a-Nb0.8Ga0.2O2.3–GaN interface by ML-r²SCAN with hybrid band edges (remark: a learned potential made the glass; this method failed a lab check) → electron barrier 0.93 eV
a-Y0.9B0.1O1.5–GaN interface by ML-r²SCAN with hybrid band edges (remark: a learned potential made the glass; this method failed a lab check) → electron barrier 1.61 eV
a-Sr2Ta2O7–InP interface by ML-r²SCAN with hybrid band edges (remark: a learned potential made the glass; this method failed a lab check) → electron barrier 2.52 eV
a-Be2Y2O5–AlGaAs2 interface by ML-r²SCAN with hybrid band edges (remark: a learned potential made the glass; this method failed a lab check) → electron barrier 1.70 eV
a-Si0.6Lu0.4O1.8–Si interface by ML-r²SCAN with hybrid band edges (remark: a learned potential made the glass; this method failed a lab check) → electron barrier 2.20 eV
a-Si0.7Nb0.3O2.15–GaP interface by ML-r²SCAN with hybrid band edges (remark: a learned potential made the glass; this method failed a lab check) → electron barrier 1.19 eV
amorphous Mg0.7Nb0.3O1.45 on GaN by ML-r²SCAN with hybrid band edges (remark: a learned potential made the glass; this method failed a lab check) → electron barrier 1.18 eV
a-Zn0.7Ti0.3O1.11N0.12–4H-SiC interface by ML-r²SCAN with hybrid band edges (remark: a learned potential made the glass; this method failed a lab check) → electron barrier -0.66 eV
a-Hf2Nb2O9–monolayer WSe2 interface by ML-r²SCAN with hybrid band edges (remark: a learned potential made the glass; this method failed a lab check) → electron barrier 0.14 eV
amorphous Si0.7Ta0.3O1.31N0.56 on monolayer WS2 by ML-r²SCAN with hybrid band edges (remark: a learned potential made the glass; this method failed a lab check) → electron barrier 1.14 eV
a-Ta0.9Zr0.1O2.45–4H-SiC interface by ML-r²SCAN with hybrid band edges (remark: a learned potential made the glass; this method failed a lab check) → electron barrier 0.34 eV
a-Hf0.6La0.4O1.5–GaAs interface by ML-r²SCAN with hybrid band edges (remark: a learned potential made the glass; this method failed a lab check) → electron barrier 2.03 eV
amorphous SrO on monolayer WSe2 by ML-r²SCAN with hybrid band edges (remark: a learned potential made the glass; this method failed a lab check) → electron barrier 2.22 eV
a-La0.8Si0.2O2.06N0.23–monolayer WS2 interface by ML-r²SCAN with hybrid band edges (remark: a learned potential made the glass; this method failed a lab check) → electron barrier 2.92 eV
a-SrO2–Ge interface by ML-r²SCAN with hybrid band edges (remark: a learned potential made the glass; this method failed a lab check) → electron barrier 2.28 eV
a-La0.9Zr0.1O0.94N0.4–4H-SiC interface by ML-r²SCAN with hybrid band edges (remark: a learned potential made the glass; this method failed a lab check) → electron barrier -0.33 eV
a-Nb0.6Sc0.4O2.1–monolayer WSe2 interface by ML-r²SCAN with hybrid band edges (remark: a learned potential made the glass; this method failed a lab check) → electron barrier 0.12 eV
a-Lu0.7Si0.3O1.41N0.16–InGaP2 interface by ML-r²SCAN with hybrid band edges (remark: a learned potential made the glass; this method failed a lab check) → electron barrier 2.17 eV
a-Be0.5Lu0.5O0.76N0.33–4H-SiC interface by ML-r²SCAN with hybrid band edges (remark: a learned potential made the glass; this method failed a lab check) → electron barrier 0.37 eV
a-Ta0.6In0.4O2.1–AlGaAs2 interface by ML-r²SCAN with hybrid band edges (remark: a learned potential made the glass; this method failed a lab check) → electron barrier 0.10 eV
a-Lu0.9N0.1O1.5–monolayer MoS2 interface by ML-r²SCAN with hybrid band edges (remark: a learned potential made the glass; this method failed a lab check) → electron barrier 3.12 eV
a-Nb0.5Sn0.5O1.37P0.59–GaN interface by ML-r²SCAN with hybrid band edges (remark: a learned potential made the glass; this method failed a lab check) → electron barrier 0.84 eV
a-Si0.7Tb0.3O1.85–GaN interface by ML-r²SCAN with hybrid band edges (remark: a learned potential made the glass; this method failed a lab check; 4f levels left out) → electron barrier 3.29 eV
a-Ta0.8La0.2O2.3–GaN interface by ML-r²SCAN with hybrid band edges (remark: a learned potential made the glass; this method failed a lab check) → electron barrier 1.47 eV